# Estimates from a network trained on simulations for real and hypothetical materials (not simulated directly)

Task: estimate the ML-r2SCAN result for Sr2Nb6Ag2O2F17 (P-1).
Answer: effective mass of a hole (m*_h) 6 m_e

Q: What does ML-r2SCAN+rVV10 with HSE06 band edges give for SiB3 (110) (Imma) covered by SiC (110) (F-43m)?
A: The band offset VBM(SiC) − VBM(SiB3) is -0.5 eV.

Task: estimate the ML-r2SCAN result for Sr4P2F5 (Immm).
Answer: E_f -3.2 eV atom⁻¹

Q: What does ML-PBEsol give for Pt3Pd2ZnH2 (P4/mmm)?
A: The elastic shear modulus is 63 GPa.